Properties predicted by machine learning for possibly hypothetical materials

Rh4Ge5 (P-4c2) by ML-r2SCAN+rVV10 -> free-carrier plasma frequency 2.17 eV
Os(0001)/anti-rutile-type Ti2N(110) stack by ML-r2SCAN+rVV10 (remark: this method failed a lab check) -> work of separation 4.22 J m⁻²
Rb4GeS4 (P42/nmc), Rb migration by the vacancy mechanism, charge: 3, path: the easiest by ML-r2SCAN+rVV10 on a learned potential's paths -> migration barrier 0.42 eV
Ga2BaNaKO2N2 (P2/m), magnesium substitutional on gallium by ML-r2SCAN with HSE06 band edges (remark: further charges may be stable) -> acceptor level (−/0) above E_v 0.92 eV